Compound, Symmetry, Functional, Result
La₆Co₆O₁₇, C2/m, ML-r2SCAN, bulk/shear modulus ratio 2.26
Ag5AsS4, P1, ML-r²SCAN + spin-orbit coupling, conduction-band spin-splitting coefficient α 0.0903 eV Å